Estimates, from a fitted model

For each compound: ML-estimated forbidden gap [electron-volts]; ML-estimated formation enthalpy [eV/atom]; ML-estimated bulk modulus K [GPa]; ML-estimated Debye temperature θ_D [K]; ML-estimated Vickers hardness H_V [GPa]
BeTe0.96Se0.04 [#216] 2.82 -0.50 66 335 3.84
AgIn3S5 1.76 -0.65 64 225 1.98
Cs2Hg2O3 2.94 -1.02 24.9 121 1.43
Ir0.8736Pd0.0364Se2 0.69 -0.39 111 235 3.95
Hg2NCl 2.21 -0.09 43.7 136 0.89
Gd3AlTiS7 1.11 -1.99 66 297 4.34
BaY2S4 2.95 -2.46 65 300 3.13
Mg0.87Sn0.13O 5.35 -2.84 137 714 8.6
SrCl1.9Br0.1 7.36 -2.87 35.4 241 0.52
KAgCl2 4.27 -1.44 27.2 189 0.152
LiBaP0.9V0.1O4 3.99 -2.98 67 397 4.94
K2Ga2SnS6 2.63 -1.05 22.2 221 1.67
In8S2.29Te12.71 1.08 -0.37 24.7 163 1.26
CdAg2(PO3)2 3.44 -1.77 68 297 3.43
Sr2NiOsO6 0.62 -2.12 163 347 9.1
Ho0.97Y0.03HS 2.50 -1.70 95 372 4.86
KP4Ag11O16 2.67 -1.38 73 224 2.28
Cs6MgTe4 2.76 -1.24 13.4 106 0.68
Cd0.97Y0.03O 2.66 -1.40 145 339 4.01
La0.04Eu1.96Mo5O18 2.94 -2.37 62 326 5.3
Ba0.03SrPd2.97O4 0.20 -1.33 180 404 7.6
KYSe2 3.27 -2.02 39.5 256 1.65
Cs0.06Rb0.94S2Sc 3.18 -2.01 52 323 2.35
Sr4Sb2.9Si0.1 1.04 -1.12 36.4 193 1.76
K2In2SiS6 3.26 -1.09 22.4 216 1.81
W0.98Mo0.02O3 2.76 -2.18 112 398 8.0
S0.41Se2.59Sb2 [#62] 1.18 -0.25 29.6 180 0.82
Cu3PS1.7Se2.3 1.74 -0.28 80 288 3.09
Li2HfSO6 6.14 -2.58 92 488 5.0
Ge0.9Sn0.1S 1.51 -0.35 34.1 259 1.39
Tb4InSbS9 2.06 -1.71 66 272 3.42
HgHBr0.95Cl0.05 3.42 -0.32 15.2 108 0.423